Surrogate-model predictions

At the ML-r²SCAN+rVV10 level, Pmmn Cu3Al(100) on Pmmn Cu3Ge(100) shows a work of separation of 3.1 J m-2.

According to ML-r²SCAN+rVV10, copper scandium oxide (10-10) [P6₃/mmc]/calcium scandate (100) [Pnma] has a work of separation of 1.87 J m-2.

At the ML-r²SCAN+rVV10 level, ditungsten carbide (101) [Pbcn]/Nb₅B₆ (010) [Cmmm] shows a work of separation of 4.59 J m-2.

According to ML-r²SCAN+rVV10, HoMg (100) [Pm-3m]/niobium arsenide (001) [I4₁md] has a work of separation of 3.44 J m-2.

According to ML-r²SCAN+rVV10, VNi₃ (001) [I4/mmm]/niobium phosphide (001) [I4₁md] has a work of separation of 5.15 J m-2.

According to ML-r²SCAN+rVV10, P63/mcm Mn5Ge3(10-10) on C2/c Nb2O5(100) (remark: this method failed a lab check: work of separation) has a work of separation of 1.03 J m-2.

At the ML-r²SCAN+rVV10 level, cobalt monoboride (001) [Pnma]/yttrium dihydride (111) [Fm-3m] shows a work of separation of 2.8 J m-2.

According to ML-r²SCAN+rVV10, MgAu (111) [Pm-3m]/antimony trisulfide (100) [Pnma] (remark: this method failed a lab check: work of separation) has a work of separation of 1.21 J m-2.

According to ML-r²SCAN+rVV10, Hf₅Te₄ (110) [I4/m]/zinc germanium nitride (010) [Pna2₁] (remark: this method failed a lab check: work of separation) has a work of separation of 1.67 J m-2.

According to ML-r²SCAN+rVV10, the CuAu (101)–gallium oxide (11−20) (corundum structure) interface (remark: this method failed a lab check: a work of adhesion's change between two substrates) has a work of separation of 1.34 J m-2.

At the ML-r²SCAN+rVV10 level, P4132 Mo3Al2C(100) on P4/mcc NbTe4(100) shows a work of separation of 1.93 J m-2.

At the ML-r²SCAN+rVV10 level, iridium (100) [Fm-3m]/magnesium dititanate (001) [Cmcm] (remark: this method failed a lab check: work of separation) shows a work of separation of 1.48 J m-2.

According to ML-r²SCAN+rVV10, the CuAu (101)–V-terminated SrVO₃ (001) (cubic perovskite type) interface (remark: this method has passed no lab check, and failed one on pairs that react) has a work of separation of 1.16 J m-2.

At the ML-r²SCAN+rVV10 level, dinickel silicide (001) [Pnma]/germanium dioxide (10-10) [P3₁21] (remark: this method failed a lab check: work of separation) shows a work of separation of 2.94 J m-2.

At the ML-r²SCAN+rVV10 level, manganese antimonide (10-10) [P6₃/mmc]/Co₂FeAl (111) [Fm-3m] shows a work of separation of 3.15 J m-2.

At the ML-r²SCAN+rVV10 level, LuIr₂ (111) [Fd-3m]/cadmium telluride (111)B [F-43m] (remark: this method failed a lab check: work of separation) shows a work of separation of 2.16 J m-2.